W5Si3/CdSe(0001) metal-semiconductor junction
functional: ML-r²SCAN with HSE06 band edges
remark: this method failed a lab check
electron barrier height: -0.3 eV

HfIr3/F-terminated diamond(110) metal-semiconductor junction
functional: ML-r²SCAN with HSE06 band edges
remark: this method failed a lab check
electron barrier height: 0.8 eV

PdGa/GaN(0001) metal-semiconductor junction
functional: ML-r²SCAN with HSE06 band edges
remark: this method failed a lab check
electron barrier height: 1.2 eV

TaNi2Ga/Si(001) metal-semiconductor junction
functional: ML-r²SCAN with HSE06 band edges
remark: this method failed a lab check
electron barrier height: 0.5 eV

Ti3Cu4 on Ga2AsSb(001)
functional: ML-r²SCAN with HSE06 band edges
remark: this method failed a lab check
electron barrier height: 0.0 eV

Mo2N on Ge(111)
functional: ML-r²SCAN with HSE06 band edges
remark: this method failed a lab check
electron barrier height: 0.6 eV

V3B2/ZnO(10-10) metal-semiconductor junction
functional: ML-r²SCAN with HSE06 band edges
remark: this method failed a lab check
electron barrier height: -0.1 eV

MgEr/ZnO(0001) metal-semiconductor junction
functional: ML-r²SCAN with HSE06 band edges
remark: this method failed a lab check; 4f levels left out
electron barrier height: -0.1 eV

MoIr3 on BP(110)
functional: ML-r²SCAN with HSE06 band edges
remark: this method failed a lab check
electron barrier height: 1.3 eV

La5Si3 on 4H-SiC(0001)
functional: ML-r²SCAN with HSE06 band edges
remark: this method failed a lab check
electron barrier height: 1.1 eV

PtPb4/Cd2SeTe(110) metal-semiconductor junction
functional: ML-r²SCAN with HSE06 band edges
remark: this method failed a lab check
electron barrier height: 0.1 eV

Au2Bi/Si(001) metal-semiconductor junction, with interfacial Ga
functional: ML-r²SCAN with HSE06 band edges
remark: this method failed a lab check
electron barrier height: 0.6 eV

RuO2/Si(111) metal-semiconductor junction
functional: ML-r²SCAN with HSE06 band edges
remark: this method failed a lab check
electron barrier height: 0.4 eV

Pd2As/InGaAs2(110) metal-semiconductor junction
functional: ML-r²SCAN with HSE06 band edges
remark: this method failed a lab check
electron barrier height: 0.1 eV

Cr on Si(001)
functional: ML-r²SCAN with HSE06 band edges
remark: this method failed a lab check
electron barrier height: 0.5 eV

ZrGa2/GaN(0001) metal-semiconductor junction
functional: ML-r²SCAN with HSE06 band edges
remark: this method failed a lab check
electron barrier height: 0.7 eV

IrSn on Si(001), with segregated La
functional: ML-r²SCAN with HSE06 band edges
remark: this method failed a lab check
electron barrier height: 0.5 eV

Zr5Si3/Ge(001) metal-semiconductor junction
functional: ML-r²SCAN with HSE06 band edges
remark: this method failed a lab check
electron barrier height: 0.5 eV

Yb/diamond(110) metal-semiconductor junction
functional: ML-r²SCAN with HSE06 band edges
remark: this method failed a lab check
electron barrier height: 4.1 eV

Nb2Se3/β-Ga2O3(100) metal-semiconductor junction
functional: ML-r²SCAN with HSE06 band edges
remark: this method failed a lab check
electron barrier height: 0.8 eV

Be4B/Si(110) metal-semiconductor junction
functional: ML-r²SCAN with HSE06 band edges
remark: this method failed a lab check
electron barrier height: 0.3 eV

Pd2Ga/CdZnTe2(110) metal-semiconductor junction
functional: ML-r²SCAN with HSE06 band edges
remark: this method failed a lab check
electron barrier height: 0.6 eV

MoN/diamond(111) metal-semiconductor junction
functional: ML-r²SCAN with HSE06 band edges
remark: this method failed a lab check
electron barrier height: 4.2 eV

ScCu/H-terminated diamond(111) metal-semiconductor junction
functional: ML-r²SCAN with HSE06 band edges
remark: this method failed a lab check
electron barrier height: 4.2 eV